Q: What does ML-HSEsol give for K$_5$AgP$_2$ [P1, No. 1]?
A: The static dielectric constant is 10.7.

Q: What does ML-r2SCAN+rVV10 give for BaPb$_5$Br$_{12}$ [P2/c, No. 13]?
A: The electron effective mass m* is 0.69 m_e.

Task: estimate the ML-r2SCAN on a learned potential's paths result for C migration by the vacancy mechanism in C7H5MgNO5 [P21/c] (charge: 3, path: the easiest).
Answer: migration barrier 1.23 eV

Q: What does ML-HSE06 give for v$_\text{Y}$ in YInTe$_3$ [Cmc2$_1$, No. 36] (remark: further charges may be stable)?
A: The (0/+) donor level above the valence band is 0.28 eV.

Q: What does ML-r²SCAN give for the gadolinium–titanium anti-site defect pair in orthorhombic Gd$_2$TiO$_5$ (charge: 0)?
A: The swap energy ΔE$_{swap}$ for two nearby atoms is 3.08 eV.

Q: What does ML-r2SCAN+rVV10 give for Cs$_3$Dy$_3$Si$_2$Se$_{14}$ (010) [Cmcm, No. 63]?
A: The surface energy γ is 0.24 J/m².

Q: What does ML-r2SCAN+rVV10 give for the C-terminated WC(0001) (tungsten carbide type)–Nb(110) interface (remark: this method failed a lab check)?
A: The work of separation is 6.59 J/m².

Task: estimate the ML-r²SCAN result for YZnInS$_3$ [Cmcm, No. 63].
Answer: compression modulus 31.4 GPa

Q: What does ML-r2SCAN+rVV10 with HSE06 band edges give for cubic InAs(100)/X$_1$-La$_2$SiO$_5$(010)?
A: The E$_v$(film) - E$_v$(substrate) is 3.23 eV.

Task: estimate the ML-RPBE result for Sr$_2$Fe$_2$O$_5$ (100) [Pbca, No. 61].
Answer: RPBE-calculated adsorption energy E$_{ads}$ for OH 0.11 eV

Q: What does ML-r2SCAN+rVV10 give for non-crystalline Si$_{0.79}$Y$_{0.21}$O$_{1.895}$ (remark: a learned potential made the glass)?
A: The formation energy E$_f$ is -3.14 eV atom⁻¹.

Task: estimate the ML-HSE06 result for the (001) surface plane of Ca(BH$_4$)$_2$ (calcium borohydride) [Fddd, No. 70] (from the bulk band edges).
Answer: ionization potential (IP) 8.50 eV

Q: What does ML-r²SCAN give for non-crystalline Y$_{0.54}$Sc$_{0.46}$O$_{1.5}$ (remark: a learned potential made the glass)?
A: The low-frequency dielectric constant is 19.3.

Task: estimate the ML-r2SCAN+U result for Sr$_2$MnCuCl$_6$ [Cmc2$_1$, No. 36].
Answer: estimated band gap 2.73 eV

Task: estimate the ML-DD-r2SCANH with spin-orbit coupling result for PtTi$_3$O$_8$ [R3m, No. 160].
Answer: estimated band gap 3.04 eV

Q: What does ML-r2SCAN+rVV10 with HSE06 band edges give for interstitial Nb in Ag3NbSe4 [P-43m] (remark: further charges may be stable)?
A: The (0/+) donor level above the valence band is 1.25 eV.